Task: estimate the ML-HSE06 with spin–orbit coupling result for a GaAs/In0.0625Al0.5Ga0.4375Sb heterostructure on a (001) GaAs substrate (remark: this method failed a lab check).
Answer: electron barrier from the first layer into the second 0.06 eV

Task: estimate the ML-PBEsol result for the (221) Mn4S surface (Cmce).
Answer: work function 4.33 eV

Task: estimate the ML-r2SCAN result for Zr5Sn3O (P63/mcm).
Answer: resistivity at 300 K 66 μΩ cm

Task: estimate the ML-PBEsol result for HfO(SO4) (Pnma).
Answer: estimated band gap 4.15 eV

Task: estimate the ML-r2SCAN with HSE06 band edges result for a native O interstitial (O_{i}) in Ni5ZnO6 (C2/m) (remark: further charges may be stable).
Answer: transition level above valence band (+1/0) 0.56 eV

Q: What does ML-r2SCAN and r2SCAN+rVV10 give for Sr7NiGeSb2As2 (P-1)?
A: The electronic permittivity is 10.1.

Q: What does ML-r2SCAN+rVV10 give for a-Hf0.85Y0.15O0.96N0.64 (remark: a learned potential made the glass)?
A: The formation energy is -2.92 eV/atom.

Task: estimate the ML-r2SCAN result for Y2ZrMg6 (P6/mmm).
Answer: estimated band gap 0.00 eV

Q: What does ML-HSE06 give for antisite O on the Li sublattice (O_{Li}) in LiCu11(PO4)4 (Cm) (remark: further charges may be stable)?
A: The transition level above valence band (+1/0) is 0.19 eV.

Q: What does an ML model of a dielectric-dependent hybrid with spin–orbit coupling give for a KTa0.75Nb0.25O3/BaZr0.75Hf0.25O3 heterostructure on a (001) SrSn0.25Ti0.75O3 substrate (remark: this method failed a lab check)?
A: The electron barrier from the first layer into the second is 1.69 eV.

Task: estimate the ML-r2SCAN+rVV10 result for amorphous In53Sn26Zn13Si8 oxide (remark: a learned potential made the glass).
Answer: formation energy -1.86 eV/atom

Q: What does ML-r2SCAN give for a dilute Sn solute in W (Pm-3n)?
A: The heat of solution from its element is 1.64 eV.

Task: estimate the ML-r2SCAN result for BaZn2O3 (P-3m1).
Answer: mean lattice thermal conductivity with one isotope of each element at 300 K by the Boltzmann equation in r2SCAN 2.44 W/(m K)

Q: What does ML-r2SCAN give for Zr81Si16Cr3 amorphous alloy (remark: a learned potential made the glass)?
A: The formation energy is -0.20 eV/atom.

Q: What does ML-r2SCAN give for the (001) surface of CoSeGe (P4/mbm)?
A: The surface energy is 0.56 J/m2.

Task: estimate the ML-r2SCAN+rVV10 with HSE06 band edges result for P-3m1 MgBr2(0001) on P42/mnm MnO2(110).
Answer: valence offset (film less substrate) 0.21 eV

Task: estimate the ML-r2SCAN result for BiY3O6 (C2) (temperature: 300).
Answer: mean lattice thermal conductivity with one isotope of each element at 300 K by the Boltzmann equation in r2SCAN 3.7 W/(m K)

Task: estimate the ML-r2SCAN+D4 result for Be2Si5N8 (Pmn21).
Answer: shear modulus 161 GPa

Task: estimate the ML-r2SCAN result for the (001) KMn3O6 surface (I4_1/amd).
Answer: ionization potential 3.05 eV

Q: What does ML-r2SCAN+rVV10 with HSE06 band edges give for Fe (110) on CeO2 (111)?
A: The electron barrier is 0.72 eV.

Task: estimate the ML-r2SCAN result for the (311) ScMgIr2 surface (P4/mmm).
Answer: work function 3.89 eV

Q: What does ML-r2SCAN+U give for ordered Ba2Ta0.5Nb0.5CoO6 (Fm-3m)?
A: The shear modulus is 102 GPa.

Q: What does ML-r2SCAN+U and HSE06 give for CuCoP2O7 (P1)?
A: The static dielectric constant is 9.0.

Q: What does ML-r2SCAN+rVV10 give for amorphous Si94Al6 oxynitride with 37% N (remark: a learned potential made the glass)?
A: The density is 2.63 g/cm³.

Q: What does ML-r2SCAN give for the interface between crystalline NiRh and amorphous Al2O3 (remark: a learned potential made the glass)?
A: The unrelaxed work of separation is 1.30 J/m².

Task: estimate the ML-r2SCAN result for a neutral N vacancy (V_{N}) in Sr3YFeN4 (P2_1) (nitrogen-rich environment).
Answer: formation energy 2.16 eV

Task: estimate the ML-r2SCAN result for Pd2Pt3Cu3 (C2/m).
Answer: formation energy -0.10 eV/atom

Task: estimate the ML-r2SCAN+rVV10 and PBEsol+U result for Cs2SnTeS4 (I4/mcm).
Answer: static dielectric constant 9.7

Task: estimate the ML-r2SCAN result for Ta5Cr4Al (R3m).
Answer: formation energy 0.06 eV/atom

Q: What does ML-r2SCAN+rVV10 with HSE06 band edges give for Hf on the Sc site (Hf_{Sc}) in ScOCl (Pmmn) (remark: further charges may be stable)?
A: The transition level above valence band (+1/0) is 5.24 eV.

Q: What does ML-r2SCAN give for Rh4GaSi (P4/mmm)?
A: The estimated band gap is 0.00 eV.

Task: estimate the ML model of a dielectric-dependent hybrid with spin–orbit coupling result for a β-AlIn0.5Ga0.5O3/β-Al0.75Ga1.25O3 heterostructure on a (010) β-Ga2O3 substrate (remark: this method failed a lab check).
Answer: hole barrier from the first layer into the second -0.07 eV